Estimated by a model fitted to DFT

SiS2(010) with a Bi2In4S9(100) overlayer was studied in ML-estimated r2SCAN+rVV10, where its work of separation equals 0.16 J/m².
Within ML-estimated r2SCAN+rVV10, ScPtSb(110) with a V3Si(110) overlayer (remark: this method failed a lab check: work of separation) is found to have a work of separation of 3.18 J/m².
Li2Te(111) with a Li2S(110) overlayer was studied in ML-estimated r2SCAN+rVV10, where its work of separation equals 0.56 J/m².
PbTe(100) with a SrMg2Sb2(10-11) overlayer was studied in ML-estimated r2SCAN+rVV10, where its work of separation equals 0.68 J/m².
Pm-3m PrCd(100) on Fm-3m Ag(111) was studied in ML-estimated r2SCAN+rVV10, where its work of separation equals 1.93 J/m².
P3121 BaZnO2(01-12) on F-43m InP(100) was studied in ML-estimated r2SCAN+rVV10, where its work of separation equals 1.34 J/m².
Within ML-estimated r2SCAN+rVV10, AgScO2(01-12) with a V3Si(100) overlayer (remark: this method failed a lab check: work of separation) is found to have a work of separation of 2.2 J/m².
Within ML-estimated r2SCAN+rVV10, MnIr(112) with an Ir2P(100) overlayer is found to have a work of separation of 5.03 J/m².
MoB2(01−12) (rhombohedral MoB2 type) covered by Nb(110) was studied in ML-estimated r2SCAN+rVV10 (remark: this method has passed no lab check, and failed one on pairs that react), where its work of separation equals 5.04 J/m².
Within ML-estimated r2SCAN+rVV10, GaAs(110) with a Co2MnGe(110) overlayer (remark: this method failed a lab check: work of separation) is found to have a work of separation of 2.21 J/m².
Within ML-estimated r2SCAN+rVV10, AlN(10−10) (wurtzite type) covered by Sn(100) (remark: this method failed its lab check) is found to have a work of separation of 1.23 J/m².
Pnma PtSi(100) on R-3m CaCN2(11-20) was studied in ML-estimated r2SCAN+rVV10 (remark: this method failed a lab check: work of separation), where its work of separation equals 1.39 J/m².
Within ML-estimated r2SCAN+rVV10, HfO2(210) (polar orthorhombic hafnia structure) covered by La(111) (remark: this method failed a lab check: a work of adhesion's change between two substrates) is found to have a work of separation of 1.83 J/m².
Nb3Se4(10-10) with a TaO2(100) overlayer was studied in ML-estimated r2SCAN+rVV10, where its work of separation equals 1.04 J/m².
Within ML-estimated r2SCAN+rVV10, Fm-3m Cu(111) on P4/nmm PrOI(001) (remark: this method failed a lab check: work of separation) is found to have a work of separation of 0.36 J/m².
Mg3Sb2(0001) with a NiSi2(110) overlayer was studied in ML-estimated r2SCAN+rVV10 (remark: this method failed a lab check: work of separation), where its work of separation equals 1.04 J/m².
Immm K2PtS2(011) on P-3m1 MgBr2(0001) was studied in ML-estimated r2SCAN+rVV10, where its work of separation equals 0.23 J/m².
Pnma SrRuO3(100) on F-43m ScPtSb(110) was studied in ML-estimated r2SCAN+rVV10 (remark: this method failed a lab check: work of separation), where its work of separation equals 1.87 J/m².
Sr(111) on LaPO4(010) (monazite structure) was studied in ML-estimated r2SCAN+rVV10 (remark: this method failed a lab check: a work of adhesion's change between two substrates), where its work of separation equals 0.59 J/m².
I4/mmm Mn2Au(001) on Im-3m Ta(110) was studied in ML-estimated r2SCAN+rVV10, where its work of separation equals 4.07 J/m².
Within ML-estimated r2SCAN+rVV10, HfPdSn(110) with a MoO3(100) overlayer is found to have a work of separation of 2.1 J/m².
Within ML-estimated r2SCAN+rVV10, Au(111) with a Ti2O(10-10) overlayer is found to have a work of separation of 4.3 J/m².
Within ML-estimated r2SCAN+rVV10, Co2FeAl(111) with a Ni2In3(0001) overlayer is found to have a work of separation of 2.94 J/m².
Within ML-estimated r2SCAN+rVV10, NiSi(210) (MnP type) covered by Tl(0001) (remark: this method has passed no lab check, and failed one on pairs that react) is found to have a work of separation of 1.5 J/m².